Estimates, from a fitted model

Columns: ML-estimated enthalpy of formation ΔH_f [eV/atom]; ML-estimated thermal conductivity [W/(cm K)]; ML-estimated atomic volume [Å³]; ML-estimated compression modulus [GPa]
Dy2Ni3Mo3SO18 is -2.17 0.0237 12.66 100
Sm2MnN3 is -1.42 0.0441 13.59 159
SeC3S4 is 0.27 0.0288 21.6 8.9
Te0.1Se0.9Cl4 is -0.44 0.0076 28.5 9.8
strontium thioaluminate (SrAl2S4) is -1.74 0.0229 23.3 41.8
Rh4Te is -0.10 0.151 15.42 198
LiPSe2 is -0.63 0.0205 21.0 26.6
TmFO is -4.23 0.054 12.67 144